Surrogate-model predictions

{"compound": "monoclinic hafnia", "system": "lutetium replacing hafnium paired with iron replacing hafnium (LuHf–FeHf)", "method": "ML-estimated HSE", "remark": "shallow levels aren't counted", "trap level E_t − E_v (2+/1+) [eV]": 0.07}
{"compound": "cubic scandia", "space_group": "Ia-3", "system": "fluorine interstitial paired with nitrogen replacing oxygen (F_i–N_O)", "method": "ML-predicted HSE", "pair binding energy (positive means attraction) for N_O⁴⁺ + F_i⁰ ⇌ (N_O-F_i)⁴⁺ [eV]": 1.66}
{"compound": "4H-SiC", "space_group": "P63mc", "system": "Au on C's site next to Bi on C's site", "method": "ML-HSE", "remark": "shallow levels aren't counted", "trap level E_t − E_v (0/1−) [eV]": 2.31}
{"compound": "HZO (HfZrO4)", "space_group": "Pc", "system": "manganese replacing hafnium paired with carbon replacing oxygen (MnHf–CO), ordered alloy structure", "method": "estimated HSE", "pair binding energy (positive means attraction) for C_O⁶⁺ + Mn_Hf²⁻ ⇌ (C_O-Mn_Hf)⁴⁺ [eV]": 3.79}
{"compound": "wurtzite aluminum nitride", "space_group": "P63mc", "system": "vanadium interstitial paired with a hydrogen interstitial", "method": "ML-predicted HSE", "remark": "shallow levels aren't counted", "trap level E_t − E_v (2+/1+) [eV]": 2.35}
{"compound": "β-Si3N4", "space_group": "P63/m", "system": "La on Si's site next to interstitial Mn", "method": "ML-predicted HSE", "remark": "shallow levels aren't counted", "trap level E_t − E_v (1−/2−) [eV]": 5.45}
{"compound": "rutile tin dioxide", "system": "phosphorus replacing tin paired with magnesium replacing tin (PSn–MgSn)", "method": "estimated HSE", "remark": "shallow levels aren't counted", "trap level E_t − E_v (0/1−) [eV]": 1.09}
{"compound": "bixbyite In2O3", "space_group": "Ia-3", "system": "N on O's site next to Sc on In's site", "method": "ML-predicted HSE", "remark": "shallow levels aren't counted", "trap depth E_c − E_t (3+/2+) [eV]": 1.33}
{"compound": "monoclinic ZrO2", "space_group": "P21/c", "system": "Cu on Zr's site next to Hf on Zr's site", "method": "surrogate HSE", "pair binding energy (positive means attraction) for Cu_Zr³⁻ + Hf_Zr⁰ ⇌ (Cu_Zr-Hf_Zr)³⁻ [eV]": 0.09}
{"compound": "α-aluminum oxide", "space_group": "R-3c", "system": "vanadium interstitial paired with tellurium replacing oxygen", "method": "ML-estimated HSE", "pair binding energy (positive means attraction) for Te_O²⁺ + vanadium_i³⁺ ⇌ (Te_O-vanadium_i)⁵⁺ [eV]": -1.19}
{"compound": "IGZO (InGaZnO4)", "space_group": "P2/m", "system": "boron replacing gallium paired with silver replacing indium (BGa–AgIn), ordered alloy structure", "method": "ML-predicted HSE", "pair binding energy (positive means attraction) for Ag_In¹⁻ + B_Ga⁰ ⇌ (Ag_In-B_Ga)¹⁻ [eV]": 0.34}
{"compound": "monoclinic gallium(III) oxide", "system": "rhenium replacing gallium paired with manganese replacing gallium (ReGa–MnGa)", "method": "surrogate HSE", "remark": "shallow levels aren't counted", "trap level E_t − E_v (3+/2+) [eV]": 1.27}
{"compound": "cuprite copper(I) oxide", "space_group": "Pn-3m", "system": "Ge_i diffusion, +4 charge state", "method": "ML-predicted HSE", "migration barrier [eV]": 0.94}
{"compound": "rhombohedral LaAlO3", "space_group": "R-3c", "system": "Si on La's site next to Sr on Al's site", "method": "ML-predicted HSE", "remark": "shallow levels aren't counted", "trap level E_t − E_v (4+/2+) [eV]": 0.03}
{"compound": "WC-type tantalum nitride", "space_group": "P-6m2", "system": "vacancy-mediated zinc diffusion on the nitrogen sublattice", "method": "estimated r²SCAN", "migration barrier [eV]": 4.75}
{"compound": "diamond cubic Si", "space_group": "Fd-3m", "system": "Al on Si's site next to interstitial N", "method": "estimated HSE", "pair binding energy (positive means attraction) for neutral defects [eV]": 1.64}